ML-r²SCAN gives Rh12AuZn3 [P4/mmm] a quasi-static Q$_{LSPR}$ (−ε$_1$/ε$_2$) at 633 nm of 0.98.
ML-r²SCAN gives HfNb5Mo6 [Immm] a quasi-static Q$_{LSPR}$ (−ε$_1$/ε$_2$) at 633 nm of 0.20.